B62N30H8 glass (2.924 g/cc)
functional: ML-r2SCAN+rVV10
remark: a learned potential made the glass
per-atom formation energy: -0.38 eV atom⁻¹

CsYO2 (space group P63/mmc)
functional: ML-r2SCAN+rVV10
formation energy: -2.96 eV atom⁻¹

Al7Te10 (space group #139)
functional: ML-DFT (r2SCAN)
static k value: 9.3

AuPd (010) surface (space group #63)
functional: ML-DFT (PBEsol)
surface formation energy: 1.41 J m-2

amorphous Si63Zr37 oxide
functional: ML-r2SCAN+rVV10
remark: a learned potential made the glass
per-atom formation energy: -3.18 eV atom⁻¹

amorphous Zr59Al41 oxide
functional: ML-r2SCAN with HSE06's shift
remark: a learned potential made the glass; this method failed a lab check
predicted Tauc gap energy E_T: 5.30 eV

fcc indium, single molybdenum impurity atom
functional: ML-DFT (r2SCAN)
heat of solution ΔH_sol from the pure element: 2.06 eV

interface of β-Al0.5In0.25Ga1.25O3 with β-Al1.25In0.25Ga0.5O3 grown on β-Al0.75In0.25GaO3(010)
functional: an ML model of a dielectric-dependent hybrid + spin-orbit coupling
remark: this method failed a lab check
valence band offset E_v(first layer) − E_v(second layer): 0.25 eV

Ge19Si12Te69 glass
functional: ML-r2SCAN+D3
remark: a learned potential made the glass
ΔE_form: 0.05 eV atom⁻¹

interface of BiLuO3 with Ba0.5Sr0.5Hf0.25Ti0.75O3 grown on SrHf0.75Ti0.25O3(001)
functional: an ML model of a dielectric-dependent hybrid + spin-orbit coupling
remark: this method failed a lab check
conduction band offset E_c(second layer) − E_c(first layer): -1.00 eV

a-HfSiO4/Mn3Zr interface
functional: ML-DFT (r2SCAN)
remark: a learned potential made the glass; this method failed a lab check
effective work function: 3.96 eV

simple hexagonal germanium, single niobium impurity atom
functional: ML-DFT (r2SCAN)
heat of solution ΔH_sol from the pure element: 1.34 eV

ScIrSb (01-18) surface (space group #160)
functional: ML-DFT (r2SCAN)
surface formation energy: 1.29 J m-2

Mg5CdO6 (space group #12), O self-interstitial (O_{i})
functional: ML-hybrid DFT (HSE06)
remark: further charges may be stable
donor level (+/0) above E_v: 0.39 eV

Ga (gallium) (space group #194), single silver impurity atom
functional: ML-DFT (r2SCAN)
heat of solution ΔH_sol from the pure element: 0.40 eV

Pm3HfP2F7 (space group #160)
functional: ML-DFT (r2SCAN)
static k value: 26.0

HfB3N6 (30-1) surface (space group #11)
functional: ML-DFT (r2SCAN)
electron work function: 5.67 eV

Al0.375Ga0.625P0.4375Sb0.5625/In0.625Ga0.375P on InP(001)
functional: ML-HSE06 + spin-orbit coupling
remark: this method failed a lab check
valence band offset E_v(first layer) − E_v(second layer): 0.47 eV

Sc3InCo (space group Pm-3m)
functional: ML-r2SCAN, quasi-harmonic to first order
average linear CTE at 300 K (r2SCAN): 10.3 ppm/K

Sr2ZrZnGa10NiAg (space group #8)
functional: ML-DFT (r2SCAN)
bulk modulus: 73 GPa

Y2TiNb2SnO12 (space group #163)
functional: ML-G0W0 with spin-orbit coupling
predicted band-gap energy: 5.06 eV

Cs4NiPtAs4 (space group Pnnm)
functional: ML-DFT (r2SCAN)
static k value: 12.3

TiC contact to c-BN(001)
functional: ML-r2SCAN with HSE06 band edges
remark: this method failed a lab check
n-type SBH: 2.46 eV

InYAgSe2Sb (space group Cmcm), at 300 K
functional: ML-DFT (r2SCAN)
isotope-pure lattice thermal conductivity (LTC): 0.74 W/m·K